These calculated values have been blurred a little, so none is exact.

Using approximate r2SCAN+rVV10 with HSE06 band edges, we find that the ΔEc (MoTeSe relative to PbI2) for 1L-MoTeSe/1L-PbI2 is 0.12 eV.
The approximate HSE06 functional places the association energy (neutral defects, > 0 is attractive) for In on Si's site next to Sn on Si's site in diamond cubic Si (Fd-3m) at about -0.07 eV.
The approximate r2SCAN number for the Em (3D) of migration of the Co interstitial in fluorite-type CaF2 (2+ charge state, unpaired electrons: 3) (remark: By the program's test, r2SCAN's top is a crossing of two electronic states, and not a smooth saddle) is about 2.29 eV.
Approximate r2SCAN puts the rigid work of separation for ZrO2 with a crystalline Pt metal gate, interfacial oxygen 4.5 nm⁻² (remark: a learned potential made the glass) at about 2.04 J m-2.
The Em (3D) for Br migration by the interstitial mechanism in ZnTe (F-43m, zinc-blende, charge -1), according to approximate r2SCAN, is about 1.0 eV.
Property: Em (3D); system: migration of the Cu interstitial in corundum Al2O3 (2+ charge state, unpaired electrons: 1); approximate r2SCAN value: about 2.23 eV.
For V_C-mediated B_C diffusion in diamond-cubic C (2- charge state, unpaired electrons: 1), the energy at the top of the highest solute-atom jump at the approximate HSE06 level of theory is about 0.8 eV.
Using approximate r2SCAN, we find that the Em (3D) for V_Ir-mediated Sn_Ir diffusion in Ir is 2.59 eV.
Approximate r2SCAN+rVV10 with HSE06 band edges | MoSeS on BiOBr (remark: this method failed a lab check: barrier for holes) | ΔEv (BiOBr relative to MoSeS) | -1.71 eV
Question: For 1L-ZrNI/1L-Mo0.75W0.25S2 (remark: this method failed a lab check: barrier for holes), what is the ΔEv (Mo0.75W0.25S2 relative to ZrNI) in approximate r2SCAN+rVV10 with HSE06 band edges? Answer: -0.69 eV.
When Ni2Ge/AlGaAs2(001) (remark: this method failed a lab check: a barrier's change between two contacts on one III–V crystal; this method failed a lab check: a barrier's change between two nitrides or other such compounds on Si or Ge) is treated with approximate r2SCAN with HSE06 band edges, the hole barrier height is 0.88 eV.
Our approximate r2SCAN (VASP, relaxed) estimate of the change in n-type Schottky barrier height for an amorphous Ti0.50(Si,Ge)0.50 contact to Si0.5Ge0.5 with Se substituted for Si at film site 20 (coordinated to 6 Ti and 1 Si, wide sample 9) is -0.04 eV.
Next is a complex of Ga incorporated on the Si sublattice and a missing Si atom in 4H-SiC (P6_3mc) (remark: Ga_Si–v_Si(-1) can rearrange into a lower defect; Ga_Si–v_Si can rearrange into a lower defect), where approximate HSE06 puts the double acceptor level (-/2-) above Ev at 1.29 eV.
For reference, the approximate r2SCAN with HSE06 band edges hole barrier height for LuSi on Si(111), with segregated Y (remark: this method failed its lab check) is about 0.90 eV.
Using approximate r2SCAN, we find that the solute-vacancy binding energy (positive when binding is favorable) for V_Pt-mediated Al_Pt diffusion in Pt is about 0.06 eV.
Density functional theory with approximate r2SCAN+rVV10 puts the work of separation per unit area for Si2CN4(100)/CaMg2Bi2(0001) at 0.79 J m-2.
Property: energy at the top of the highest solute-atom jump; system: V_O-mediated Cl_O diffusion in bixbyite Y2O3 (3+ charge state); approximate r2SCAN value: about 1.4 eV.
Within the approximate r2SCAN approximation, the dopant energy at the interface relative to that in bulk Si0.75Ge0.25 for Zn replacing Ge or Si at the interface between Si0.75Ge0.25 and the Si(001) substrate (areal density 1.69 × 10¹⁴ cm⁻²) (remark: the alloy is an ordered stand-in) takes the value about -0.01 eV.
